Neural-network predictions for known or invented materials.

Calculations on the (11-1) surface of Ga2InAsS3 (Cm) with ML-r2SCAN+rVV10 yield a γ_surf of 0.64 J m⁻².